Machine-learning estimates, not calculations

| crystal | functional | remark | ideal work of separation [J m-2] |
|---|---|---|---|
| C2/m Hf$_2$Te(001) on Fm-3m LaN(100) | ML-r2SCAN+rVV10 | this method failed a lab check: work of separation | 1.51 |